Surrogate-model predictions for real and hypothetical materials

[ML-r2SCAN meta-GGA] amorphous Nb₇₈Ge₁₈Zr₄ (remark: a learned potential made the glass; the modulus is about 15% above a fully relaxed glass's): Young's modulus (Y) = 130 GPa
[ML-r2SCAN meta-GGA] Cr4GaAl (space group Cmmm), (131) surface: vacuum work function = 4.7 eV
[ML-r²SCAN+rVV10] amorphous Al₂O₃-ZrO₂-HfO₂ (molar ratio 29.9:55.8:14.3) (remark: a learned potential made the glass): ΔE_form = -3.5 eV per atom
[ML-r2SCAN meta-GGA] Ca14Cu8As9Se3 (space group C2/m), (100) surface: vacuum work function = 3.2 eV
[ML-r²SCAN+rVV10] ditantalum nitride (0001) (P3̄1m) on an indium nitride (112̄0) (P6₃mc) substrate (remark: this method failed a lab check): ideal work of separation = 4.1 J/m^2
[ML-r²SCAN+rVV10] Bi4 Ca1 Sc1 Y2 (space group #10): E_f = -1.0 eV per atom
[ML-PBE0] Ca2 Hf7 Lu14 O42 Sr5 (space group #2): E_f = -3.5 eV per atom
[ML-RPBE] Tc3Pd3Be2 (space group P-62m), (10-10) surface: E_ads(H) from RPBE = -0.5 eV